| Formula | Space group | Method | Remark | Result |
|---|---|---|---|---|
| AlIrSe3 | P2_1/m, #11 | ML-r²SCAN+rVV10 | - | shear modulus 23.4 GPa |
| NaTa0.25Sb0.75O3/NaTa0.5Sb0.5O3 on SrTiO3(001) | - | an ML model of a dielectric-dependent hybrid+SOC | this method failed a lab check | electron barrier from the first layer into the second 1.01 eV |